ML-DFT-r2SCAN predicts that YPd3In2 (P-3m1) has a mean imaginary dielectric constant ε₂ due to interband transitions at wavelengths of 800 to 2500 nm of 34.1. ML-DFT-r2SCAN predicts that B1 O6 Y3 (C2) (at 300 K) has an upper cut-off frequency enclosing 50% of the integrated spectral thermal conductivity κ(ω) of 65.7 cm⁻¹. ML-r2SCAN+rVV10 predicts that Ga3Bi intermetallic (Pbcm) has a C13 of 33 GPa. ML-DFT-r2SCAN gives Br2 Hg1 O6 (P2_1) (at 300 K) a coherence contribution to lattice thermal conductivity in percent of 30.8. ML-DFT-r2SCAN predicts that CaCuGa5 intermetallic (P4/mmm) has an intensity reflection coefficient at 450 nm of 73.1 %. ML-DFT-r2SCAN gives LaPd6 intermetallic (P4/nbm) a minimum unscreened plasma energy over polarizations of 3.14 eV. ML-DFT-r2SCAN predicts that Sc6Co2Ga intermetallic (Immm) has a DOS at E_F of 0.77 per eV per atom. ML-DFT-r2SCAN predicts that HfZn3Cd intermetallic (R3) has an imaginary part of the dielectric constant due to interband transitions at 5 eV of 8.36.